Estimates from a network trained on simulations for known or invented materials:

Formula; Method; Remark; per-atom formation energy [eV per atom]
a-Ge10Sb26Te12Se52 (at.%); ML-r²SCAN+D3; a learned potential made the glass; -0.1